Values estimated by a neural network for real and hypothetical materials:

Compound; Symmetry; Theory; Result
C14H12Cl2OS; P1; ML-r2SCAN+rVV10; effective mass (holes) 9 mₑ
Mn15O16(10-14) surface; R-3m; ML-r²SCAN; surface energy σ 1.0 J m-2
La11Zn4Ga9; P-1; ML-r²SCAN; predicted energy band gap 0.0 eV
LiPbAlO4; Imma; ML-r²SCAN; shear modulus G 61 GPa